Estimated by a model fitted to DFT

Q: What does surrogate r2SCAN+rVV10 give for hexagonal Co(0001) on a face-centered cubic Ac(111) substrate?
A: The separation work is 3 J m⁻².

Q: What does surrogate r2SCAN+rVV10 give for a La(001) coating on LaAlO3(11−20) (remark: this method failed a lab check: a work of adhesion's change between two substrates)?
A: The ideal work of separation (W_sep) is 1.4 J m⁻².

Task: estimate the surrogate r2SCAN+rVV10 result for monoclinic CoGe(110) on an orthorhombic CsS(011) substrate (remark: this method failed a lab check: work of separation).
Answer: separation work 0.5 J m⁻²

Q: What does surrogate r2SCAN+rVV10 give for cubic LaZn(110) on a cubic AgBr(100) substrate (remark: this method failed a lab check: work of separation)?
A: The separation work is 1.7 J m⁻².

Task: estimate the surrogate r2SCAN+rVV10 result for cubic FeNi3(110) on a face-centered cubic Au(110) substrate.
Answer: separation work 3.2 J m⁻²

Task: estimate the surrogate r2SCAN+rVV10 result for an Au(001) coating on PtSi(111) (remark: this method has passed no lab check, and failed one on pairs that react).
Answer: ideal work of separation (W_sep) 2.4 J m⁻²

Task: estimate the surrogate r2SCAN+rVV10 result for P63/mmc Pt2Si3(0001) on Immm Sr2PdO3(001) (remark: this method failed a lab check: work of separation).
Answer: separation work 1.7 J m⁻²

Task: estimate the surrogate r2SCAN+rVV10 result for P63/mmc TlInS2(10-12) on Fm-3m BaO(100).
Answer: separation work 0.5 J m⁻²

Q: What does surrogate r2SCAN+rVV10 give for tetragonal TiAl3(112) on a cubic YSe(100) substrate?
A: The separation work is 1.4 J m⁻².

Task: estimate the surrogate r2SCAN+rVV10 result for a Tl(0001) coating on N-ended tungsten carbide-type TaN(0001) (remark: this method has passed no lab check, and failed one on pairs that react).
Answer: ideal work of separation (W_sep) 1.6 J m⁻²

Q: What does surrogate r2SCAN+rVV10 give for rhombohedral As(0001) on a cubic Fe(100) substrate?
A: The separation work is 2.1 J m⁻².

Task: estimate the surrogate r2SCAN+rVV10 result for I4/mcm Ta2Si(112) on Im-3m Nb(110).
Answer: separation work 4.4 J m⁻²

Q: What does surrogate r2SCAN+rVV10 give for tetragonal ZrH2(101) on a monoclinic TaS3(10-1) substrate?
A: The separation work is 1.1 J m⁻².

Q: What does surrogate r2SCAN+rVV10 give for cubic Pd3Sn(111) on a hexagonal MoC(10-10) substrate?
A: The separation work is 3.2 J m⁻².

Task: estimate the surrogate r2SCAN+rVV10 result for cubic ZrRh3(100) on a cubic Cu3TaSe4(110) substrate (remark: this method failed a lab check: work of separation).
Answer: separation work 2.2 J m⁻²

Q: What does surrogate r2SCAN+rVV10 give for α-GaF3(0001) on a hexagonal LaSeF(0001) substrate?
A: The separation work is 1.5 J m⁻².